largely disordered Re3Y/ZrO2 interface by ML-r²SCAN (remark: a learned potential made the glass; this method failed a lab check) → effective workfunction Φ_eff 3.61 eV
amorphous Ga11Si7As44Te8Se30 (at.%) by ML-r2SCAN+D3 (remark: a learned potential made the glass) → predicted Eg (without band tails) 1.46 eV
YSn3/AlSb(001) stack by ML-r2SCAN with HSE06 band edges (remark: this method failed a lab check) → barrier height ΦBn 0.65 eV
SrRbSn3 (space group Imm2, No. 44), neutral V_Sr defect, Sr-rich chemical potentials by ML-r²SCAN → ΔEf 2.42 eV
R-3m Ba2NF(01-12) on R-3m Ge4As2Te7(0001) by ML-r2SCAN+rVV10 with HSE06 band edges → valence-band edge of Ba2NF above that of Ge4As2Te7 -0.28 eV
Ti3Mn2W2C7 (space group P3m1, No. 156) by ML-r²SCAN → rigidity modulus 180 GPa
YGa0.25Sc0.75O3/Ba0.5Sr0.5TiO3 on SrTiO3(001) by an ML model of a dielectric-dependent hybrid with spin–orbit coupling (remark: this method failed a lab check) → valence-band edge of YGa0.25Sc0.75O3 above that of Ba0.5Sr0.5TiO3 -0.37 eV
NaIrSe2 (space group P-3m1, No. 164), Li_i defect by ML-HSE06 (remark: further charges may be stable) → (+1/0) defect level above the top of the valence band 1.59 eV